Estimates, from a fitted model

Columns: ML-estimated elastic constant C11 [GPa]; ML-estimated bulk modulus K [GPa]; ML-estimated indentation hardness [GPa]
Tl3PbCF6 37.4, 26.0, 0.92
Na0.5Ag0.5F 87, 56, 0.78
Gd0.3La0.7 47.1, 28.9, 0.57
Hf5Ni4Al0.9Ga0.1 208, 148, 8.9
TeO 57, 33.5, 2.74
Rb8Se3Br20 20.8, 14.1, 0.63
Ce2CrGaAs4 133, 78, 4.55
Pd0.8Ni0.2 233, 187, 1.36